Compound & Space group & Theory & Estimated band gap [eV] \\
\hline
C28H46Ga2N4 & P-1 & ML-HSE & 4.18 \\